Estimates for ideal, clean interfaces

R-3c Zr3O(10-11) on P4/nmm ZrSiS(001)
functional: ML-predicted r2SCAN+rVV10
work of separation W_sep: 2 J/m2

orthorhombic ZrGe2(010) on an orthorhombic K2Se3(010) substrate
functional: ML-predicted r2SCAN+rVV10
remark: this method failed a lab check: work of separation
work of separation W_sep: 1.9 J/m2